ScBi₃Ti₃O₁₂ (space group Pc, #7) by ML-r2SCAN shifted to the HSE06 gap -> onset of direct absorption at 1 per μm 4.33 eV
aluminium iodate (space group P6₃, #173) by ML-r2SCAN shifted to the HSE06 gap + SOC -> onset of direct absorption at 1 per μm 4.81 eV
Li₂GeVO₅ (space group P4/nmm, #129) by ML-r2SCAN+U shifted to the HSE06 gap -> onset of direct absorption at 1 per μm 4.42 eV
B₂TeO₆ (space group P4₂/mnm, #136) by ML-r2SCAN shifted to the HSE06 gap -> onset of direct absorption at 1 per μm 4.92 eV